Neural-network predictions for possibly hypothetical materials (not first-principles results)

| Formula | Space group | Functional | Result |
|---|---|---|---|
| copper scandium oxide (112̄0)/aluminum arsenide (100) interface | - | ML-r2SCAN+rVV10 with HSE06 band edges | valence band offset ΔEv (positive if lower in the substrate) -1.35 eV |
| Ti₂MoSn | Cmcm | ML-r²SCAN | predicted electronic band gap 0.00 eV |